Estimated by a model fitted to DFT

| Formula | Symmetry | Case | Method | Remark | Result |
|---|---|---|---|---|---|
| 4H-SiC | - | complex of a substitutional selenium impurity at the carbon site and a substitutional nitrogen impurity at the carbon site | estimated HSE | - | binding energy E_b for neutral defects (isolated defects minus complex) 0.42 eV |
| baddeleyite-type HfO₂ | - | complex of a substitutional phosphorus impurity at the oxygen site and a substitutional calcium impurity at the hafnium site | ML-estimated HSE | - | binding energy E_b for neutral defects (isolated defects minus complex) 4.13 eV |
| GaN | - | complex of a substitutional niobium impurity at the gallium site and a substitutional chlorine impurity at the nitrogen site | ML-estimated HSE | shallow levels aren't counted | (0/2+) level relative to the valence band maximum 3 eV |
| sapphire (Al₂O₃) | - | complex of a substitutional iron impurity at the aluminum site and a substitutional fluorine impurity at the oxygen site | ML-estimated HSE | - | binding energy E_b for F_{O}• + Fe_{Al}• → (F_{O}–Fe_{Al})•• (isolated defects minus complex) -0.34 eV |
| rhombohedral LaAlO₃ | R-3c, No. 167 | migration of the silver interstitial, neutral | surrogate r²SCAN | - | migration barrier 1.23 eV |
| GaAs | - | complex of a substitutional silicon impurity at the gallium site and a substitutional aluminum impurity at the gallium site | estimated HSE | - | binding energy E_b for Fermi level at the valence band maximum (isolated defects minus complex) -0.02 eV |
| m-ZrO₂ | - | complex of a vanadium interstitial defect and a substitutional tin impurity at the zirconium site | surrogate HSE | - | binding energy E_b for Fermi level in the middle of the gap (isolated defects minus complex) 0.27 eV |
| c-In₂O₃ | - | complex of an indium-site vacancy and a substitutional sulfur impurity at the oxygen site | ML-predicted HSE | - | binding energy E_b for S_{O}•• + V_{In}× → (S_{O}–V_{In})•• (isolated defects minus complex) 4.68 eV |